According to ML-r²SCAN, ErAu on c-BN(001) has an interfacial energy σ of 2.4 J/m².
At the ML-r²SCAN level, Sc<sub>3</sub>Si<sub>5</sub> on AlGaN<sub>2</sub> (000-1) shows an interfacial energy σ of -0.1 J/m².
According to ML-r²SCAN, ScFe<sub>2</sub> on H-terminated diamond (001) has an interfacial energy σ of 2.8 J/m².
According to ML-r²SCAN, HfN on BeTe (110) has an interfacial energy σ of 1.1 J/m².
At the ML-r²SCAN level, AuSn on AlGaAs2(001) shows an interfacial energy σ of 0.7 J/m².
According to ML-r²SCAN, Er on 3C-SiC (110) has an interfacial energy σ of 0.8 J/m².
At the ML-r²SCAN level, TaRu on Si (110), with Ti segregation shows an interfacial energy σ of -0.2 J/m².
At the ML-r²SCAN level, HfB<sub>2</sub> on InGaP<sub>2</sub> (110) shows an interfacial energy σ of 1.6 J/m².
According to ML-r²SCAN, IrSi on CdSe (0001) has an interfacial energy σ of 1.5 J/m².
According to ML-r²SCAN, Zr<sub>2</sub>Ni on Ge (111) has an interfacial energy σ of -0.8 J/m².
At the ML-r²SCAN level, PdSn<sub>3</sub> on BAs (001) shows an interfacial energy σ of 0.6 J/m².
According to ML-r²SCAN, SrGe on AlGaSb2(001) has an interfacial energy σ of -0.3 J/m².
According to ML-r²SCAN, AuZn on Ge (110) has an interfacial energy σ of 0.7 J/m².
At the ML-r²SCAN level, CoSi on AlGaN<sub>2</sub> (0001) shows an interfacial energy σ of 2.0 J/m².
At the ML-r²SCAN level, Er3Si5 on 4H-SiC(0001) shows an interfacial energy σ of 1.3 J/m².
At the ML-r²SCAN level, NbPt<sub>2</sub> on SiGe (001) shows an interfacial energy σ of 0.2 J/m².
According to ML-r²SCAN, Rh on BP (110) has an interfacial energy σ of 0.1 J/m².
According to ML-r²SCAN, NbN on InAs (110) has an interfacial energy σ of 0.7 J/m².
At the ML-r²SCAN level, NiSi on InP (110) shows an interfacial energy σ of 1.2 J/m².
According to ML-r²SCAN, Rh3Te2 on 6H-SiC(000-1) has an interfacial energy σ of 0.6 J/m².
At the ML-r²SCAN level, MoNi<sub>3</sub> on AlSb (001) shows an interfacial energy σ of 0.5 J/m².
At the ML-r²SCAN level, TiCu<sub>2</sub>Al on β-Ga<sub>2</sub>O<sub>3</sub> (010) shows an interfacial energy σ of -0.2 J/m².
At the ML-r²SCAN level, Cr3Ge on Ga2AsSb(001) shows an interfacial energy σ of 1.7 J/m².
At the ML-r²SCAN level, Co<sub>2</sub>Si on InAlP<sub>2</sub> (001) shows an interfacial energy σ of 1.3 J/m².